Calculated results with some random noise added

| formula | space group | system | theory | remark | result |
|---|---|---|---|---|---|
| 4H-carborundum | #186 | interstitial Pd (Pd_i) diffusion, neutral | approximate HSE06 | - | migration barrier in the (0 0 1) plane 0.92 eV |
| HfZrO4 | Pc | W on Hf's site next to a vacancy of Hf, an ordered alloy | approximate HSE06 | W_Hf–v_Hf can rearrange into a lower defect; v_Hf can rearrange into a lower defect; a level of W_Hf–v_Hf may be missing | association energy (W_Hf^+1 + V_Hf^-4 -> (W_Hf-V_Hf)^-3, positive if bound) 1.36 eV |
| indium gallium zinc oxide | #10 | F–H complex (F_i–H_i), ordered alloy structure | approximate HSE06 | F_i–H_i(+2) is lower with its parts further apart; the host may rearrange around F_i–H_i(+2); F_i can rearrange into a lower defect | association energy (EF at the VBM, positive if bound) -0.07 eV |
| C | Fd-3m | Al migration by the interstitial mechanism, diamond-cubic, charge +3 | approximate r2SCAN | - | energy barrier for three-dimensional migration 1.99 eV |
| cubic yttrium(III) oxide | - | Ge–Ge complex (GeY–GeY) | approximate HSE06 | - | association energy (neutral defects, positive if bound) 2.33 eV |
| hafnium dioxide | #29 | Si atom occupying a Hf lattice site (SiHf) | approximate HSE06 | - | charge-state transition level (+1/0) referenced to the VBM 0.96 eV |
| sphalerite-type cadmium(II) telluride | - | Cl–Cl complex (ClTe–ClTe) | approximate HSE06 | the host may rearrange around Cl_Te–Cl_Te(0) | association energy (Cl_Te^+1 + Cl_Te^+1 + 2 e⁻ -> (Cl_Te-Cl_Te)^0, positive if bound) 0.17 eV |
| zincblende gallium(III) antimonide | #216 | interstitial Mn (Mn_i) diffusion, +1 charge state, unpaired electrons: 4 | approximate r2SCAN | - | energy barrier for three-dimensional migration 0.21 eV |